Estimates, from a fitted model

Sr$_2$Pd(ClO)$_2$ datasheet
ML-estimated high-frequency dielectric constant (typ.): 4.74

CrSeCl datasheet
ML-estimated Debye temperature (typ.): 210 K